Approximate values from a learned model (not simulated directly):

When Si0.47Al0.39Y0.14O1.219N0.344 glass is calculated with ML-HSE06 hybrid DFT (remark: a learned potential made the glass), the estimated electronic gap counting tail states is 4.60 eV.
We ran ML-r2SCAN meta-GGA on Si0.83Sc0.17O1.489N0.284 glass (remark: a learned potential made the glass) and found that its estimated electronic gap counting tail states is 3.53 eV.
We ran ML-r2SCAN+D3 on amorphous As40S27Te33 (remark: a learned potential made the glass) and found that its estimated energy gap excluding band tails is 1.31 eV.
We ran ML-HSE06 hybrid DFT on 46.3La2O3·38.9Ga2O3·14.8SrO glass (remark: a learned potential made the glass) and found that its estimated electronic gap counting tail states is 4.69 eV.
We ran ML-r2SCAN meta-GGA on 40.3Y2O3·45SiO2·14.7Sc2O3 glass (remark: a learned potential made the glass) and found that its estimated electronic gap counting tail states is 4.42 eV.
When 83.7TiO2·13.4Ga2O3·2.9Y2O3 glass is calculated with ML-HSE06 hybrid DFT (remark: a learned potential made the glass), the estimated electronic gap counting tail states is 3.95 eV.
When amorphous As34Sb21Ge6Te39 is calculated with ML-r2SCAN+D3 (remark: a learned potential made the glass), the estimated energy gap excluding band tails is 1.02 eV.
We ran ML-HSE06 hybrid DFT on 66.7SiO2·33.3Sc2O3 glass (remark: a learned potential made the glass) and found that its estimated electronic gap counting tail states is 5.57 eV.
We ran ML-HSE06 hybrid DFT on amorphous Sb26Si12Te54Ge8 (remark: a learned potential made the glass) and found that its estimated energy gap excluding band tails is 1.43 eV.
When Si0.58Ta0.27La0.15O1.03N0.687 glass is calculated with ML-r2SCAN meta-GGA (remark: a learned potential made the glass), the estimated electronic gap counting tail states is 2.61 eV.
We ran ML-r2SCAN meta-GGA on 83SiO2·11.1La2O3·5.8Ta2O5 glass (remark: a learned potential made the glass) and found that its estimated electronic gap counting tail states is 4.27 eV.
When Ge10Si14As15Se61 glass is calculated with ML-HSE06 hybrid DFT (remark: a learned potential made the glass), the estimated energy gap excluding band tails is 2.45 eV.
When amorphous Ge39Sb10S40Se11 is calculated with ML-HSE06 hybrid DFT (remark: a learned potential made the glass), the estimated energy gap excluding band tails is 1.98 eV.
When Ga25Si27As48 glass is calculated with ML-r2SCAN+D3 (remark: a learned potential made the glass), the estimated energy gap excluding band tails is 1.77 eV.
When 73.8SiO2·23.6TiO2·2.6Al2O3 glass is calculated with ML-HSE06 hybrid DFT (remark: a learned potential made the glass), the estimated electronic gap counting tail states is 4.80 eV.
We ran ML-HSE06 hybrid DFT on Si0.48Ta0.34Sr0.18O1.167N0.549 glass (remark: a learned potential made the glass) and found that its estimated electronic gap counting tail states is 3.58 eV.